Machine-learning estimates for materials that may not exist (not simulated directly):

compound	functional	remark	Schottky barrier height for electrons [eV]
PdGa contact on AlGaN2(10-10)	ML-r2SCAN with HSE06 band edges	this method failed a lab check	2.09
ZnTiO3(0001) (ilmenite type)–Cu(001) interface	ML-r2SCAN+rVV10 with HSE06 band edges	-	1.83